* Pd3In2S2 (#166): ML-DFT (r2SCAN) elastic stiffness constant C11 119 GPa
* Ba4Fe4HgS9 (#1): ML-r2SCAN+rVV10 first-moment Debye temperature 329 K
* BaH5C13Br6F2 (#15): ML-r2SCAN+SOC spin-splitting energy ΔE (VB) 0.00 meV
* Ir2TaGa (#123): ML-DFT (r2SCAN) Im ε_inter at ħω = 1.5 eV 11.2
* Sr6Th10Sc6AsAu2 (#38): ML-DFT (r2SCAN) lowest plasma frequency ω_p 1.10 eV
* ZnGe(SO4)3 (#161): ML-DFT (r2SCAN) energy spacing of the two uppermost valence bands 0.004 eV
* InPO4 (#14): ML-r2SCAN+rVV10 shifted to the HSE06 gap Abbe's number 60.4
* Ca3HfZrO7 (#4): ML-DFT (r2SCAN) E_coh 6.73 eV atom⁻¹